melt-quenched amorphous Bi<sub>25</sub>Zn<sub>5</sub>Se<sub>70</sub>
functional: ML-r²SCAN+rVV10
remark: a learned potential made the glass
material density: 5.64 g/cc